Machine-learning estimates, not calculations

At the ML-estimated r2SCAN+rVV10 level, MoSi$_2$(001)/Ba$_2$PCl(10$\bar{1}$4) (remark: this method failed a lab check: work of separation) shows a work of separation W$_{sep}$ of 1.23 J m⁻².

At the ML-estimated r2SCAN+rVV10 level, Pmn21 Cu2MgSiSe4(010) on I41/amd TiO2(101) shows a work of separation W$_{sep}$ of 0.29 J m⁻².